Mn2CrO [P4/mmm]; ML-r2SCAN; ωp 3.57 eV
Zn2ScYRb2S6 [P3]; ML-r2SCAN; incompressibility 41.2 GPa
Ta2C(10-10) (P-3m1)/B6O(10-11) (R-3m); ML-r2SCAN+rVV10 with HSE06 band edges (remark: this method failed a lab check); n-SBH 1.01 eV
GaP/AlxGa1−xAs (x = 0.5) heterostructure on a (001) Al0.8125Ga0.1875P substrate; ML-HSE06 + spin-orbit coupling (remark: this method failed a lab check); valence band offset of GaP with respect to Al0.5Ga0.5As -0.39 eV
aluminum orthotantalate [C2/m], Al_Ta + Ta_Al antisite pair, charge: 0; ML-r2SCAN; E_f (close antisite pair) 2.00 eV
interface between a-Al0.9Y0.1O1.5 and monolayer MoS2; ML-r2SCAN with hybrid band edges (remark: a learned potential made the glass; this method failed a lab check); electron barrier height 2.39 eV
YZrGa3 [Cmcm], (131) surface; ML-r2SCAN; γ_surf 1.39 J m⁻²
ordered Ba1.5Sr0.5ScTaS6 [Pn-3m]; ML-r2SCAN; optical permittivity ε_opt 8.5
LaPd3 on top of GaN(0001); ML-r2SCAN with HSE06 band edges (remark: this method failed a lab check); n-SBH 0.97 eV
TaPd2 on top of c-BN(110); ML-r2SCAN with HSE06 band edges (remark: this method failed a lab check); n-SBH 3.00 eV
HgCs2SeBr6 [P2_1]; ML-r2SCAN+rVV10; electron effective mass 0.78 m_0
Li3PO4(110) (lithiophosphate type)/Ag(111) interface; ML-r2SCAN+rVV10 with HSE06 band edges; n-SBH 4.86 eV
Al2YLaO6 [Pmn2_1], point defect Rh_i; an ML model of the study of a defect (r2SCAN, against HSE06's band edges) (remark: further charges may be stable); defect formation enthalpy at mid-gap EF under the growth conditions most favourable to the defect 7.26 eV
AgZn on AlP(110); ML-r2SCAN; γ_int 1.00 J m⁻²
SnZr7O16 [P-1]; ML-r2SCAN+rVV10; hole effective mass mp* 3.18 m_0
Ag2F(01-11) (P-3m1)/MgO(100) (Fm-3m); ML-r2SCAN+rVV10 with HSE06 band edges (remark: this method failed a lab check); n-SBH 4.32 eV
P63/mmc ZrNi3(0001) on Cmce Ga(100); ML-r2SCAN+rVV10 (remark: this method failed a lab check); W_sep 3.09 J m⁻²
ZnY4SiSe8 [C2]; ML-r2SCAN+rVV10; isotropic average of the lattice thermal conductivity tensor at 300 K without isotopic disorder (phonon Boltzmann equation, r2SCAN meta-GGA) 0.91 W/(m K)
Ag3CsSb2 [C2/m]; ML-r2SCAN; enthalpy of formation -0.20 eV per atom
barium aluminum niobate [I2_12_12_1]; ML-r2SCAN; εs 29.1
MnNb2N2 [P4/mmm], (102) surface; ML-r2SCAN; γ_surf 1.92 J m⁻²
Tl3AgF7 [C2]; ML-r2SCAN+U; electron effective mass 4.3 m_0
Sc2CaS4 [Pnma], point defect Eu_Ca; ML-r2SCAN with HSE06 band edges (remark: further charges may be stable); (0/+) level relative to the valence band maximum 0.71 eV
AgSeCl4 [P2_1/c]; ML-r2SCAN+rVV10 (remark: without LO-TO splitting); highest phonon wavenumber at q = 0 (without LO–TO splitting) 338 cm⁻¹